Estimates only: a machine-learned model predicted what each named method would give, and no value below is a calculation or measurement. Some random noise has been added.

Based on estimated HSE06, the pair binding energy (energy of the isolated neutral defects minus that of the neutral pair) for a complex of substitutional Au on the Ga site and C occupying one As site at nearest-neighbour separation in InGaAs2 (P-4m2) is estimated at about -0.1 eV.
For reference, the estimated HSE06 pairwise binding energy for the nearest-neighbour pair of W substituting for Ge and a single Au interstitial in rutile GeO2 (remark: all defects neutral) is about 0.6 eV.
Estimated HSE06 puts the defect binding energy (pair and separate parts all uncharged, positive means bound) for one B atom in an interstitial position immediately neighbouring P at a site normally held by W in bulk 2H-WS2 at about 4.3 eV.
Our estimated HSE06 estimate of the pair stabilization energy (energy saved by combining two neutral defects into a neutral complex) for a complex of Hf substituting for Zn and a single Y atom replacing In at nearest-neighbour separation in InGaZnO4 (P2/m) is 0.8 eV.
For the pair dissociation energy (energy needed to split the neutral pair into isolated neutral defects) for a vacant O site and Fe substituting for Mg on neighbouring sites in rock-salt MgO, the estimated HSE06 value is 1.7 eV.
In estimated HSE06, the binding energy (energy released when two neutral defects form a neutral pair) associated with the nearest-neighbour configuration of the Ag_i defect and one Bi atom in place of a host O atom in polar orthorhombic HfO2 is about 3.8 eV.
Entry for the nearest-neighbour configuration of one In atom in place of a host Zn atom and Mo at an interstitial site in zinc-blende ZnTe: estimated HSE06 neutral-pair binding energy (positive when the pair is more stable than its separate neutral parts) = 0.1 eV.
As for one Na atom adsorbed on the sheet directly beside an empty Te lattice site in monolayer MoTe2, the neutral-pair binding energy with estimated HSE06 comes out at 1.94 eV.
In the case of Sr on the Si sublattice immediately neighbouring an empty Si lattice site in zircon, ZrSiO4, the neutral-state binding energy from estimated HSE06 is 2.0 eV.
Estimated binding energy for a complex of an extra Al atom between lattice sites and a single S atom replacing O at nearest-neighbour separation in bixbyite In2O3 (remark: all defects neutral) (estimated HSE06): -0.02 eV.
Estimated HSE06 predicts the pair binding energy for a pair of adjacent defects in monolayer MoTe2 comprising In at a site normally held by Te and Cd occupying one Te site (remark: all defects neutral) to be 0.90 eV.
Within estimated HSE06, the pair binding energy for a defect pair in rhombohedral LaAlO3 with the C-on-O substitution next to Cd on the La sublattice (remark: all defects neutral) comes to about 0.7 eV.
Modelling a complex of a single Fe interstitial and one Ba atom in place of a host Al atom at nearest-neighbour separation in Al2O3 (R-3c) with estimated HSE06, one finds that the binding energy (cost of moving the two defects far apart, all species neutral) is 6.39 eV.
The estimated HSE06 value of the defect binding energy (pair and separate parts all uncharged, positive means bound) for substitutional N on the Se site and one S atom adsorbed on the sheet on neighbouring sites in monolayer WSe2 is 1.3 eV.
